Every entry in this file is a machine-learned estimate of what the listed functional would return, not a calculated or measured result. Some random noise has been added.

For a film of Y(0001) on MoB(112) (α-MoB type) with Cr impurities at 5.2e14 cm⁻² at the interface (remark: not checked against measurements), the surrogate r2SCAN relaxed interfacial work of separation is 3.3 J/m².
Method: surrogate r²SCAN+rVV10; property: work of separation; structure: Pt(111) on SnO2(101) (rutile type) with C at a coverage of 0.41 ML where the two meet (remark: this method failed a lab check: a work of adhesion's change between two substrates); value: 1.87 J/m².
In this work, the relaxed work of separation for a film of TiN(001) on ReB2(11-20) (rhenium diboride type) with 7.1e14 P atoms per square centimetre at the interface (remark: not checked against measurements) at the surrogate r2SCAN level is 0.18 J/m².
According to surrogate r2SCAN, the work of separation (relaxed, with the impurity staying on whichever surface gives the lower energy) for an overlayer of CuAu(101) on MoB(112) (α-MoB type) with 3.9 atoms of Ti per square nanometre at the buried interface (remark: not checked against measurements) equals 2.4 J/m².
The predicted work of separation after relaxation for Ca(111) on B-terminated W2B(001) (CuAl2 type) with H at a dose of 6.5e14 cm^-2 between them (remark: not checked against measurements), using surrogate r2SCAN, is about 1.5 J/m².
According to surrogate r²SCAN+rVV10, the interfacial work of separation (both surfaces relaxed, impurity retained by the one that binds it more strongly) for La(001) bonded to Hf-terminated SrHfO3(101) (orthorhombic perovskite type) with a sheet density of 2.3e14 Cl atoms per cm² in between (remark: this method failed a lab check: a work of adhesion's change between two substrates) equals 1.4 J/m².
In the case of the interface between Nb(110) and TiAl-terminated Ti3AlN(111) (antiperovskite type) containing 0.50 ML of O (remark: not checked against measurements), the film-substrate work of separation (including relaxation, with the impurity remaining on the surface where it is more stable) from surrogate r2SCAN is 2.8 J/m².
Surrogate r2SCAN work of separation after relaxation for a film of Co(0001) on VB(111) (CrB type) with 5.7 atoms of N per square nanometre at the interface (remark: not checked against measurements): 4.1 J/m².
In surrogate r2SCAN, the film-substrate work of separation (including relaxation, with the impurity remaining on the surface where it is more stable) associated with an interface holding 11.7 atoms/nm² of N between Sr(001) and Ti-terminated TiB2(0001) (aluminium diboride type) (remark: not checked against measurements) is 2.41 J/m².
Our surrogate r²SCAN+rVV10 estimate of the relaxed separation work for Au(001) in contact with AlF3(01-12) (rhombohedral trifluoride type) across an interface containing a sheet density of 5.0e14 F atoms per cm² (remark: this method failed a lab check: a work of adhesion's change between two substrates) is 1.4 J/m².
Surrogate r²SCAN+rVV10 relaxed separation work for Tl(0001) bonded to Ti-terminated Ti2AlN(0001) (211 MAX type) with F at 3.0 atoms per nm² in between (remark: this method has passed no lab check, and failed one on pairs that react): about 1.57 J/m².
Next is the In(101)/Ta-terminated Ta2N(0001) (ε-Fe2N type) stack with 1.2e15 atoms/cm² of F between the layers (remark: this method has passed no lab check, and failed one on pairs that react), where surrogate r²SCAN+rVV10 puts the relaxed separation energy per unit area at 0.5 J/m².
